Compound; Theory; Remark; EF − Ev at the interface [eV]
LaRh3/AlN(0001) interface; ML-r2SCAN with HSE06 band edges; this method failed a lab check; 2.92